{"compound": "PbSc2O4", "space_group": "Pnma, orthorhombic", "system": "(013) slab", "method": "ML-r2SCAN", "VBM depth below vacuum [eV]": 5.3}